Estimated by a model fitted to DFT

[ML-estimated r²SCAN+rVV10] P63/mmc Zn(0001) on Fm-3m LaBi(100): interfacial work of separation = 1.1 J/m^2